formula & symmetry & case & theory & remark & result \\
\hline
AgBr$_{24}$Cl$_5$Eu$_3$Fe$_7$ & P$\bar{1}$ & - & ML-r²SCAN+rVV10 & - & E$_{form}$ -1.10 eV/atom \\
ordered Hf$_{0.5}$Zr$_{1.5}$Ge & P6$_3$/mmc & (10$\bar{1}$0) slab & ML-r²SCAN & - & surface energy 1.80 J/m^2 \\
Ge$_2$MgTb$_2$ & I4/mcm & - & ML-HSE06 & 4f levels left out & estimated band gap 0.00 eV \\
cesium hexabromoselenate (Cs$_2$SeBr$_6$) & I4/m & - & ML-HSE06 & - & optical permittivity ε$_{opt}$ 4.31 \\
CaCr$_2$O$_{10}$SrTe & I$\bar{4}$m2 & T/K = 300 & ML-r²SCAN & - & κ$_{lat}$ without phonon-isotope scattering 2.27 W m⁻¹ K⁻¹ \\
In$_{0.6875}$Ga$_{0.3125}$As$_{0.8125}$P$_{0.1875}$/Al$_{0.875}$Ga$_{0.125}$As$_{0.1875}$Sb$_{0.8125}$ interface grown on InP(110) & - & - & ML-HSE06 + spin-orbit coupling & this method failed a lab check & VBM of In$_{0.6875}$Ga$_{0.3125}$As$_{0.8125}$P$_{0.1875}$ relative to Al$_{0.875}$Ga$_{0.125}$As$_{0.1875}$Sb$_{0.8125}$ -0.43 eV \\
Ca$_2$OZr$_4$ & C2/m & - & ML-r²SCAN & - & incompressibility 65 GPa \\
ordered AgAlSe$_{1.5}$S$_{0.5}$ & C2 & - & ML-r²SCANh & - & estimated band gap 2.61 eV \\
Ga$_2$Zr & P6$_3$/mmc & - & ML-r²SCAN & - & ρ(300 K) 37.4 μΩ cm \\
AlSc$_3$Si$_3$ & Cmcm & - & ML-r²SCAN & - & shear modulus of elasticity 71 GPa \\
AlAs0.1875P0.8125/In0.25Ga0.75P on GaP0.875Sb0.125(001) & - & - & ML-HSE06 + spin-orbit coupling & this method failed a lab check & CBM of In$_{0.25}$Ga$_{0.75}$P relative to AlAs$_{0.1875}$P$_{0.8125}$ 0.55 eV \\
CoSiTa & Ima2 & pair of Co_Ta and Ta_Co antisite defects, charge: 0 & ML-r²SCAN & - & total energy change on exchanging the positions of two nearby atoms 3.05 eV \\
Au$_3$CaCr$_2$S$_6$ & C2 & - & ML-r²SCAN & - & ε$_s$ 12.6 \\
CoEuO$_6$Te & P$\bar{3}$1c & - & ML-r²SCAN & - & optical permittivity ε$_{opt}$ 5.02 \\
Ca$_3$CdO$_{12}$Ti$_3$Zr & P1 & - & ML-r²SCAN & - & effective mass of electrons 1.29 mₑ \\
GeSeS3 & C2 & - & ML-r²SCAN & - & ε$_∞$ (r2SCAN) 5.36 \\
Mo$_2$N$_5$Sr$_2$ & Pmm2 & - & ML-r²SCAN & - & incompressibility 109 GPa \\
CuGaP$_4$Si$_2$ & I$\bar{4}$2m & - & ML-r²SCAN & - & ε$_∞$ (r2SCAN) 11.4 \\
Ca$_4$Pd$_{15}$Zr & P4/mmm & - & ML-r²SCAN & - & plasma energy ħω_p 3.86 eV \\
amorphous Co$_{84}$Zr$_{12}$P$_4$ (at.%) & - & - & ML-r²SCAN & a learned potential made the glass; the modulus is about 15% above a fully relaxed glass's & elastic modulus 146 GPa \\
Ba3YAs4 & Immm & - & ML-r²SCAN+rVV10 & - & incompressibility 43.5 GPa \\
AgGa4Sn & C2/m & - & ML-HSE06 & - & estimated band gap 0.00 eV \\
CdNi$_2$Sc$_8$ & Immm & - & ML-r²SCAN & - & plasma energy ħω_p 1.84 eV \\
Be$_3$N$_4$W & Pmn2$_1$ & hydrogen interstitial defect & an ML model of the study of a defect (r²SCAN, against HSE06's band edges) & further charges may be stable & ΔH$_f$ of the defect at E$_F$ = E$_{VBM}$ + E$_g$/2 in its most favorable growth limit 1.47 eV \\
RbI(100)/InP(100), lattice match 2 & - & - & ML-r²SCAN+rVV10 with HSE06 band edges & - & VBM of RbI relative to InP -1.68 eV \\
Mg3Ag4 & I4/mmm & - & ML-r²SCAN & - & plasma energy ħω_p 7.79 eV \\
Cl$_6$CrFeNa & R3m & - & ML-r²SCAN+U & - & effective mass of electrons 10.4 mₑ \\
CoHf$_3$IrNiSn$_3$Ti$_{13}$ & P4mm & - & ML-r²SCAN & - & incompressibility 128 GPa \\
amorphous Si50Ta41La9 oxynitride with 16% N & - & - & ML-HSE06 & a learned potential made the glass & estimated electronic band gap taking tail states into account 3.94 eV \\
Cs$_3$HMo$_2$O$_8$ & C2/m & - & ML-HSE06 & - & estimated band gap 5.79 eV \\
BaGa$_9$Pd$_2$ & P6/mmm & - & ML-r²SCAN & - & E$_{form}$ -0.34 eV/atom \\
Pd$_3$SbSn$_4$ & P6$_3$/mmc & (11$\bar{2}$0) slab & ML-r²SCAN & - & workfunction 4.49 eV \\